Estimated by a model fitted to DFT

At the ML-r2SCAN+rVV10 level, TaRu(110) grown on phosphorus(010) (remark: this method failed a lab check: work of separation) shows an ideal work of separation (W_sep) of 2.68 J/m^2.
At the ML-r2SCAN+rVV10 level, P63/mmc Ru(0001) on P21/c Sr2B2O5(101) (remark: this method failed a lab check: work of separation) shows an ideal work of separation (W_sep) of 0.55 J/m^2.
At the ML-r2SCAN+rVV10 level, bismuth ruthenate (100) grown on MgCu2(100) shows an ideal work of separation (W_sep) of 3.29 J/m^2.
According to ML-r2SCAN+rVV10, niobium arsenide (101) grown on cubic tantalum nitride (100) has an ideal work of separation (W_sep) of 2.34 J/m^2.
At the ML-r2SCAN+rVV10 level, PtSb(10-10) grown on chrome carbide (001) shows an ideal work of separation (W_sep) of 2.46 J/m^2.
At the ML-r2SCAN+rVV10 level, nickel antimonide (10-11) grown on Na2PtO2(011) (remark: this method failed a lab check: work of separation) shows an ideal work of separation (W_sep) of 0.94 J/m^2.
At the ML-r2SCAN+rVV10 level, the spinel-type zinc aluminate (001)–chromium(110) interface (remark: this method failed a lab check: a work of adhesion's change between two substrates) shows a separation work of 1.58 J/m^2.
At the ML-r2SCAN+rVV10 level, ditungsten carbide (010) grown on SrSn(010) shows an ideal work of separation (W_sep) of 2.26 J/m^2.
At the ML-r2SCAN+rVV10 level, HfRu(110) grown on barium hexafluorogermanate (11-20) (remark: this method failed a lab check: work of separation) shows an ideal work of separation (W_sep) of 0.81 J/m^2.
At the ML-r2SCAN+rVV10 level, Immm V3B4(001) on Im-3m Fe(111) shows an ideal work of separation (W_sep) of 4.92 J/m^2.
At the ML-r2SCAN+rVV10 level, thorium oxysulfide (001) grown on Cu2HgSiTe4(001) shows an ideal work of separation (W_sep) of 0.4 J/m^2.
At the ML-r2SCAN+rVV10 level, zirconium disulfide (0001) grown on rubidium tetrafluoroaluminate (100) shows an ideal work of separation (W_sep) of 0.21 J/m^2.
According to ML-r2SCAN+rVV10, Hf(0001) on Ti-ended PbTiO3(100) (tetragonal perovskite structure) (remark: this method failed a lab check: a work of adhesion's change between two substrates) has a separation work of 3.11 J/m^2.
According to ML-r2SCAN+rVV10, LiGa(110) grown on trimolybdenum silicide (110) has an ideal work of separation (W_sep) of 3.17 J/m^2.
According to ML-r2SCAN+rVV10, Pm-3n Nb3Sn(100) on P4/mmm Ba2Nb5O9(001) has an ideal work of separation (W_sep) of 1.9 J/m^2.
According to ML-r2SCAN+rVV10, aluminum(100) grown on zirconium ditelluride (0001) has an ideal work of separation (W_sep) of 0.52 J/m^2.
According to ML-r2SCAN+rVV10, rubidium trisulfide (010) grown on lead telluride (100) has an ideal work of separation (W_sep) of 0.37 J/m^2.
At the ML-r2SCAN+rVV10 level, P63/mmc Ta2GaC(0001) on P42/mnm ZnF2(101) (remark: this method failed a lab check: work of separation) shows an ideal work of separation (W_sep) of 1.84 J/m^2.
According to ML-r2SCAN+rVV10, gadolinium niobate (010) grown on hexagonal boron nitride (0001) has an ideal work of separation (W_sep) of 0.3 J/m^2.
At the ML-r2SCAN+rVV10 level, I-43d Sc4C3(110) on Fm-3m KI(110) shows an ideal work of separation (W_sep) of 0.77 J/m^2.
At the ML-r2SCAN+rVV10 level, Pmmn TaNi3(001) on Pm-3m BaMoO3(111) shows an ideal work of separation (W_sep) of 3.23 J/m^2.
At the ML-r2SCAN+rVV10 level, tricalcium tungstate (001) grown on magnesium aluminate (100) shows an ideal work of separation (W_sep) of 2.61 J/m^2.
According to ML-r2SCAN+rVV10, Zr5Si3(10-10) grown on strontium pyroborate (001) (remark: this method failed a lab check: work of separation) has an ideal work of separation (W_sep) of 1.63 J/m^2.
At the ML-r2SCAN+rVV10 level, Pnma SrRuO3(010) on C2/m As2Te3(001) (remark: this method failed a lab check: work of separation) shows an ideal work of separation (W_sep) of 0.87 J/m^2.